Approximate values: calculated results with some random noise added.

The approximate r²SCAN result for the 3D migration energy E_m (upper bound) of Al migration by the interstitial mechanism in TiO2 (P42/mnm, rutile, charge +3) is 1.5 eV.
The approximate r²SCAN (VASP, relaxed) E_seg (bulk → site) for C in a void of the film (site 1, with no as neighbours) at a contact of amorphous Ti0.50Si0.50 on Si, sample 12 is about -0.61 eV.
Here the conduction band offset E_c(second layer) − E_c(first layer) for the interface of strontium stannate with Ba0.5Pb0.5SnO3, (001) orientation, at the in-plane lattice constant of PrScO3 (remark: this method failed a lab check: barrier for electrons) is given by approximate dielectric-dependent hybrid with spin–orbit coupling as -0.2 eV.
Evaluating the E_seg (bulk → site) for the C-for-Ge substitution at plane 5, site 3 (3 Ge + 1 Si coordination) in a-Ti0.50(Si,Ge)0.50-on-Si0.5Ge0.5 contact sample 9 with approximate r²SCAN (Ansatz, on VASP's structure) gives 0.15 eV.
Approximate HSE predicts the E_bind for neutral pair from neutral constituents (isolated defects minus complex) for Sc replacing Si paired with vanadium replacing Si in 4H-SiC to be about 1.3 eV.
The value we adopt for the approximate r²SCAN ΔE_seg (Al0.5Ga0.5As bulk → interface) of Zn_Al or Zn_Ga at the Al0.5Ga0.5As/GaAs(001) interface (0.78×10¹⁴/cm²) is -0.13 eV.
Approximate r²SCAN+rVV10 predicts the W_ad (unrelaxed) for the titanium carbide (100)/1L platinum diselenide junction to be about 0.5 J m⁻².
The approximate r²SCAN data give the E_bind for Ga_Zr^{-1} + Ge_Zr^{-2} -> (Ga_Zr–Ge_Zr)^{-3} (isolated defects minus complex) for the (Ga_Zr–Ge_Zr) defect complex in monoclinic ZrO2 (P2_1/c) as about 0.03 eV.
